# Learned estimates of DFT results (not calculations)

With ML-r²SCAN, we obtain for AgZnAlO3 (space group P1) a hole mass of 3.7 m_e.
Calculations on CsMgInF6 (space group Imma) with ML-r²SCAN yield a hole mass of 6.9 m_e.
Calculations on ordered ZnTe0.75S0.25 (space group Pmm2) with ML-r²SCAN+rVV10, without spin-orbit coupling, averaged at 300 K, over all directions yield a mean hole mass of 0.41 mₑ.
Calculations on Sr3Sc2N4 (space group C2/c) with ML-r²SCAN yield a hole mass of 2.24 m_e.
With ML-r²SCAN, we obtain for Li5AlF8 (space group P4332) a hole mass of 18.3 m_e.
Calculations on AgBi16Zr15O56 (space group P1) with ML-r²SCAN yield a hole mass of 5.8 m_e.
With ML-r²SCAN+rVV10, we obtain for C6H8BrNO (space group P21/c) a hole mass of 6.3 m_e.
With ML-r²SCAN, we obtain for Ca4ScGaAl2O10 (space group P21/c) a hole mass of 2.45 m_e.
Calculations on CsDyBaO3 (space group Cmcm) with ML-r²SCAN+U yield a hole mass of 2.73 m_e.
With ML-r²SCAN, we obtain for YAgCdF6 (space group P-6) a hole mass of 16.5 m_e.
With ML-r²SCAN, we obtain for Sc2Cr3O12 (space group Pbcn) a hole mass of 8.6 m_e.
Calculations on Ag2CdSiSe2S2 (space group Pc) with ML-r²SCAN+rVV10 yield a hole mass of 1.16 m_e.
Calculations on C16H14ClNS (space group P21) with ML-r²SCAN+rVV10 yield a hole mass of 9.0 m_e.
With ML-r²SCAN, we obtain for Ba3Ru2MnO9 (space group P63/mmc) a hole mass of 5.3 m_e.
With ML-r²SCAN, we obtain for Sm2NpS5 (space group I-43m) a hole mass of 2.05 m_e.
Calculations on Si2Se3 (space group P-3) with ML-r²SCAN+rVV10 yield a hole mass of 1.46 m_e.